Estimated by a model fitted to DFT

When Al(110) grown on Cu₂S(102) is calculated with surrogate r2SCAN+rVV10 (remark: this method failed a lab check: work of separation), the work per unit area to separate the interface into two free surfaces is 1.54 J/m2.
We ran surrogate r2SCAN+rVV10 on Pnnm PtO2(010) on Fm-3m NaCl(110) and found that its work per unit area to separate the interface into two free surfaces is 0.72 J/m2.
We ran surrogate r2SCAN+rVV10 on NdCd(110) grown on YPt₂(110) and found that its work per unit area to separate the interface into two free surfaces is 3.07 J/m2.
We ran surrogate r2SCAN+rVV10 on SrMg₂As₂(0001) grown on MgGeO₃(110) and found that its work per unit area to separate the interface into two free surfaces is 0.8 J/m2.
When MoP(0001) grown on Nb₂O₅(100) is calculated with surrogate r2SCAN+rVV10 (remark: this method failed a lab check: work of separation), the work per unit area to separate the interface into two free surfaces is 2.58 J/m2.
When V₃S(110) grown on K(110) is calculated with surrogate r2SCAN+rVV10, the work per unit area to separate the interface into two free surfaces is 0.79 J/m2.
We ran surrogate r2SCAN+rVV10 on AlN(10-10) grown on monoclinic BiVO₄(11-1) and found that its work per unit area to separate the interface into two free surfaces is 1.39 J/m2.
When Pt(100) grown on Ti₂N(110) is calculated with surrogate r2SCAN+rVV10, the work per unit area to separate the interface into two free surfaces is 6.21 J/m2.
We ran surrogate r2SCAN+rVV10 on Pm-3m ErMg(110) on Fm-3m LiF(100) (remark: this method failed a lab check: work of separation) and found that its work per unit area to separate the interface into two free surfaces is 0.52 J/m2.
We ran surrogate r2SCAN+rVV10 on Fm-3m CoSi2(111) on Pbca ZnSb(001) (remark: this method failed a lab check: work of separation) and found that its work per unit area to separate the interface into two free surfaces is 1.48 J/m2.
When ThTe(110) grown on trigonal Si₃N₄(10-10) is calculated with surrogate r2SCAN+rVV10 (remark: this method failed a lab check: work of separation), the work per unit area to separate the interface into two free surfaces is 2.42 J/m2.
We ran surrogate r2SCAN+rVV10 on Ni₂In₃(10-10) grown on NbRu(101) and found that its work per unit area to separate the interface into two free surfaces is 3.5 J/m2.